{"formula": "orthorhombic Y3CuGa2", "sg": "Pnma", "xc": "ML-r2SCAN+rVV10", "ΔH_f [eV per atom]": -0.6}
{"formula": "orthorhombic SrLaAu10", "sg": "Pmmm", "xc": "ML-DFT (r2SCAN)", "ΔH_f [eV per atom]": -0.5}
{"formula": "monoclinic Rb2Na3IO6", "sg": "C2/m", "xc": "ML-r2SCANh", "ΔH_f [eV per atom]": -1.4}
{"formula": "Mg4Sn6Ge6Ir2Au21", "sg": "C2/m", "xc": "ML-DFT (r2SCAN)", "ΔH_f [eV per atom]": -0.2}
{"formula": "monoclinic Cs2Rb2Ti6As2Se7", "sg": "Pm", "xc": "ML-DFT (r2SCAN)", "ΔH_f [eV per atom]": -1.3}
{"formula": "Y8Ni2ZnC8", "sg": "I4/mmm", "xc": "ML-DFT (r2SCAN)", "ΔH_f [eV per atom]": -0.4}
{"formula": "monoclinic V4O11", "sg": "Cc", "xc": "ML-r2SCAN+U", "ΔH_f [eV per atom]": -2.1}
{"formula": "monoclinic Sc3Ru3GeAs2", "sg": "C2", "xc": "ML-DFT (r2SCAN)", "ΔH_f [eV per atom]": -0.9}